Estimates for ideal, clean interfaces

## film of Fm-3m Pd(100) on Fd-3m HfMo2(100)
estimated r2SCAN+rVV10 results
W_sep: 5.33 J/m²

## film of R-3c LaCuO3(10-14) on I4_1/a CaWO4(001)
estimated r2SCAN+rVV10 results
remark: this method failed a lab check: work of separation
W_sep: 0.79 J/m²